ML-r²SCAN+rVV10 predicts that monoclinic Cs2Y2US6 (space group C2/m, monoclinic) has an E_coh of 5.2 eV per atom.
ML-DFT-r2SCAN predicts that cubic Sc3Pd3C (space group Fd-3m, cubic) has a spectral reflectance R(λ) at 633 nm of 50 %.
ML-DFT-r2SCAN predicts that tetragonal HfNi2Be (space group P4/mmm, tetragonal) has a spin polarization of the current of 5 %.
ML-r²SCAN shifted to the HSE06 gap predicts that triclinic SrYO(PO4) (space group P-1, triclinic) has a direct-transition absorption coefficient α(589 nm) of 0 per μm.